Machine-learning estimates, not calculations

- AlN, Re substituting for Al neighboring a Fe interstitial defect (Re_Al–Fe_i): estimated HSE06 hybrid DFT (remark: shallow levels aren't counted) transition level above valence band (+3/+2) 1.17 eV
- Si, Cu interstitial defect neighboring an O interstitial defect (Cu_i–O_i): surrogate HSE06 hybrid DFT (remark: shallow levels aren't counted) transition level above valence band (+1/0) 1.07 eV
- monoclinic HfO2 (space group P21/c, #14), missing O atom neighboring a Cu interstitial defect (V_O–Cu_i): ML-predicted HSE06 hybrid DFT (remark: shallow levels aren't counted) transition level above valence band (-1/-2) 5.39 eV
- β-Si3N4 (space group P63/m), B on Si's site next to Se on N's site: estimated HSE06 hybrid DFT (remark: shallow levels aren't counted) transition level above valence band (0/-2) 5.37 eV
- InGaZnO4 (space group P2/m, #10), La substituting for Zn neighboring Na substituting for Zn (La_Zn–Na_Zn), an ordered alloy: ML-predicted HSE06 hybrid DFT (remark: shallow levels aren't counted) transition level above valence band (+1/0) 0.18 eV
- α-Al2O3 (space group R-3c, #167), Li substituting for Al neighboring P substituting for O (Li_Al–P_O): ML-estimated HSE06 hybrid DFT (remark: shallow levels aren't counted) transition level above valence band (+3/+1) 2.19 eV
- c-BAs, Cl substituting for As neighboring Si substituting for As (Cl_As–Si_As): estimated HSE06 hybrid DFT (remark: shallow levels aren't counted) transition level above valence band (+1/0) 1.1 eV
- 4H-SiC (space group P63mc, #186), F substituting for C neighboring Ru substituting for C (F_C–Ru_C): ML-predicted HSE06 hybrid DFT (remark: shallow levels aren't counted) transition level above valence band (0/-1) 2.59 eV
- anatase TiO2 (space group I41/amd), complex of K replacing Ti and Al replacing Ti: ML-HSE06 hybrid DFT (remark: shallow levels aren't counted) transition level above valence band (-1/-2) 1.33 eV
- GaN, C interstitial defect neighboring a Cu interstitial defect (C_i–Cu_i): ML-HSE06 hybrid DFT (remark: shallow levels aren't counted) transition level above valence band (+2/+1) 1.13 eV
- rutile SnO2 (space group P42/mnm, #136), N substituting for O neighboring N substituting for O (N_O–N_O): surrogate HSE06 hybrid DFT (remark: shallow levels aren't counted) transition level above valence band (0/-1) 2.6 eV
- GaAs, Ag substituting for Ga neighboring Si substituting for Ga (Ag_Ga–Si_Ga): ML-predicted HSE06 hybrid DFT (remark: shallow levels aren't counted) transition level above valence band (0/-1) 0.34 eV
- zinc-blende ZnS, Mo substituting for Zn neighboring Mo substituting for Zn (Mo_Zn–Mo_Zn): ML-predicted HSE06 hybrid DFT (remark: shallow levels aren't counted) transition level above valence band (+3/+2) 0.46 eV
- α-quartz SiO2, C substituting for O neighboring Te substituting for O (C_O–Te_O): ML-HSE06 hybrid DFT (remark: shallow levels aren't counted) transition level above valence band (+1/0) 3.04 eV
- bixbyite In2O3 (space group Ia-3, #206), O on the In site neighboring Ti substituting for In (O_In–Ti_In): estimated HSE06 hybrid DFT (remark: shallow levels aren't counted) transition level above valence band (+1/0) 1.91 eV
- tetragonal SrTiO3 (space group I4/mcm), Fe on Ti's site next to Zr on Ti's site: ML-estimated HSE06 hybrid DFT (remark: shallow levels aren't counted) transition level above valence band (+1/-1) 0.87 eV
- diamond-cubic Ge (space group Fd-3m), interstitial K next to interstitial N: ML-estimated HSE06 hybrid DFT (remark: shallow levels aren't counted) transition level above valence band (+2/+1) 0.02 eV
- monoclinic ZrO2 (space group P21/c, #14), Fe substituting for Zr neighboring Hf substituting for Zr (Fe_Zr–Hf_Zr): surrogate HSE06 hybrid DFT (remark: shallow levels aren't counted) transition level above valence band (+1/0) 0.9 eV
- MgO, Al substituting for Mg neighboring a N interstitial defect (Al_Mg–N_i): estimated HSE06 hybrid DFT (remark: shallow levels aren't counted) transition level above valence band (+1/0) 2.56 eV
- h-BN (space group P63/mmc), Re on B's site next to a vacancy of B: estimated HSE06 hybrid DFT (remark: shallow levels aren't counted) transition level above valence band (+1/0) 1.93 eV
- ZnO, Ba substituting for Zn neighboring Mo substituting for Zn (Ba_Zn–Mo_Zn): estimated HSE06 hybrid DFT (remark: shallow levels aren't counted) transition level above valence band (+3/+2) 0.86 eV
- rhombohedral LaAlO3 (space group R-3c, #167), In substituting for La neighboring Re substituting for Al (In_La–Re_Al): ML-estimated HSE06 hybrid DFT (remark: shallow levels aren't counted) transition level above valence band (+3/+2) 2.31 eV
- Si2N2O (space group Cmc21), La on Si's site next to Mg on Si's site: ML-predicted HSE06 hybrid DFT (remark: shallow levels aren't counted) transition level above valence band (-1/-2) 2.39 eV
- fluorite CaF2, Na substituting for Ca neighboring a Co interstitial defect (Na_Ca–Co_i): ML-estimated HSE06 hybrid DFT (remark: shallow levels aren't counted) transition level above valence band (0/-1) 7.58 eV
- InP, Sc substituting for In neighboring a N interstitial defect (Sc_In–N_i): ML-HSE06 hybrid DFT (remark: shallow levels aren't counted) transition level above valence band (0/-1) 0.89 eV
- ZnTe, Se substituting for Te neighboring Ti substituting for Zn (Se_Te–Ti_Zn): ML-estimated HSE06 hybrid DFT (remark: shallow levels aren't counted) transition level above valence band (+2/+1) 0.29 eV
- cubic Sc2O3, Mn substituting for Sc neighboring a missing O atom (Mn_Sc–V_O): ML-HSE06 hybrid DFT (remark: shallow levels aren't counted) transition level above valence band (+4/+3) 0.06 eV
- diamond (C), substitutional B neighboring a single vacancy (B_C–V_C): ML-predicted HSE06 hybrid DFT (remark: shallow levels aren't counted) transition level above valence band (-1/-2) 3.28 eV